# Predictions of a model fitted to DFT for materials that may not exist (not simulated directly)

Compound; Symmetry; Theory; Hole mass [m_e]
triclinic C12H22N6O10; P-1; ML-r2SCAN+rVV10; 13
BiSb3Ir12S6O18; Cmm2; ML-r2SCAN; 1.8